Machine-learning estimates, not calculations

When the B_Zr-V_Zr complex in HfZrO4 (space group Pc) (an ordered alloy) is calculated with ML-HSE06 (remark: shallow levels aren't counted), the -1/-2 charge-state transition energy above the VBM is 1.76 eV. When Sc substituting for In beside S replacing an O atom in bixbyite In2O3 is calculated with estimated HSE06 (remark: shallow levels aren't counted), the location of ε(+4/+2) above the valence band edge is 0.9 eV. When I in place of one N atom next to Mo on the Ga site in wurtzite GaN is calculated with estimated HSE06, the energy released by the reaction I_N(+2) + Mo_Ga(+1) → I_N–Mo_Ga(+3) is -0.59 eV. When a complex of one Mg atom in place of a host Al atom and As occupying one Al site at nearest-neighbour separation in 2H-AlN is calculated with estimated HSE06, the energy released by the reaction As_Al(+2) + Mg_Al(-1) → As_Al–Mg_Al(+1) is 1.16 eV. When Ag on Zr's site next to W on Zr's site in monoclinic ZrO2 (space group P21/c) is calculated with estimated HSE06, the stabilization energy of the pair in Ag_Zr(-3) + W_Zr(+2) → Ag_Zr–W_Zr(-1) is 1.57 eV. When Mg on Hf's site next to interstitial Cr in monoclinic HfO2 (space group P21/c) is calculated with ML-predicted HSE06 (remark: shallow levels aren't counted), the (+1/0) level measured from the valence band maximum is 2.79 eV. We ran surrogate HSE06 on Li on B's site next to S on N's site in zinc-blende BN (remark: shallow levels aren't counted) and found that its transition level for +1/0 relative to the VBM is 0.82 eV. We ran surrogate HSE06 on Mg on Si's site next to a vacancy of Si in low quartz (SiO2) and found that its pair binding energy (Mg_Si(-2) + v_Si(-3) → Mg_Si–v_Si(-5)) is -2.24 eV. We ran ML-estimated r2SCAN on the W_C–V_C complex carrying total charge -2 in SiC (space group F-43m) (3C) and found that its migration barrier is 4.5 eV. When B on the Al sublattice and a single Sb atom replacing Al side by side in theta-Al2O3 is calculated with ML-predicted HSE06 (remark: shallow levels aren't counted), the ε(0/-2) − E_V is 6.09 eV. When the S_O-Cl_i complex in β-Ga2O3 (space group C2/m) is calculated with estimated HSE06, the binding energy (positive if they attract) (Fermi level at the host's own trapped hole's level) is -0.62 eV. When Fe on W's site next to Na on W's site in 2H-WS2 (space group P63/mmc) is calculated with ML-HSE06, the binding energy associated with Fe_W(0) + Na_W(-2) → Fe_W–Na_W(-2) is 0.41 eV. When a single Ge atom replacing C as a nearest neighbour of an extra O atom between lattice sites in C (space group Fd-3m) is calculated with ML-HSE06 (remark: shallow levels aren't counted), the 0/-2 thermodynamic level below the CBM is 1.39 eV. We ran ML-HSE06 on a complex of Br in place of one Ge atom and Sb at a Si site in zinc-blende SiGe (an ordered alloy) and found that its binding energy for E_F pinned at the valence band's top is -0.4 eV. We ran ML-predicted HSE06 on Ca on Si's site next to Ca on Si's site in β-Si3N4 (remark: shallow levels aren't counted) and found that its +1/0 level relative to the VBM is 0.31 eV. When Al at a Sn site paired with a Si_Sn substitution in rutile SnO2 is calculated with surrogate HSE06, the binding energy (positive if they attract) (Al_Sn(-1) + Si_Sn(0) → Al_Sn–Si_Sn(-1)) is 0.07 eV. When S on Si's site next to interstitial Ni in diamond cubic Si is calculated with ML-estimated HSE06 (remark: shallow levels aren't counted), the +2/+1 ionization level above the VBM is 0.39 eV.